ML estimates for possibly hypothetical materials:

Q: What does ML-DFT-r2SCAN give for a (31-1)-oriented surface of monoclinic Na2Sb4O11 (#12)?
A: The ionization potential (IP) is 6.75 eV.

Task: estimate the ML-r2SCAN+U result for a (11-1)-oriented surface of monoclinic Na8Ti3Fe3O13 (#15).
Answer: ionization potential (IP) 2.97 eV

Task: estimate the ML-DFT-r2SCAN result for a (102)-oriented surface of triclinic Sr3Mg8Cr(NbO4)8 (#2).
Answer: ionization potential (IP) 3.25 eV

Q: What does ML-DFT-r2SCAN give for a (10-10)-oriented surface of trigonal ScCl3 (#162)?
A: The ionization potential (IP) is 8.63 eV.

Q: What does ML-r2SCAN+rVV10 give for the (100) surface of TlHg2I5 (P21/m)?
A: The ionization potential (IP) is 6.18 eV.

Task: estimate the ML-DFT-r2SCAN result for a (001)-oriented surface of monoclinic CsNa3SrSb2 (#15).
Answer: ionization potential (IP) 2.25 eV

Task: estimate the ML-DFT-r2SCAN result for a (100)-oriented surface of orthorhombic LaTaO4 (#36).
Answer: ionization potential (IP) 5.99 eV

Q: What does ML-DFT-r2SCAN give for a (0001)-oriented surface of rhombohedral KZn4P3 (#166)?
A: The ionization potential (IP) is 1.39 eV.

Q: What does ML-DFT-r2SCAN give for a (10-12)-oriented surface of trigonal GdAuO3 (#152)?
A: The ionization potential (IP) is 5.72 eV.

Q: What does ML-DFT-r2SCAN give for the (010) surface of BiBO3 (Pcca)?
A: The ionization potential (IP) is 5.16 eV.

Task: estimate the ML-DFT-r2SCAN result for a (110)-oriented surface of orthorhombic RuGeN2 (#33).
Answer: ionization potential (IP) 4.77 eV

Q: What does ML-r2SCAN+rVV10 give for a (0001)-oriented surface of trigonal La2GeBr2 (#164)?
A: The ionization potential (IP) is 4.86 eV.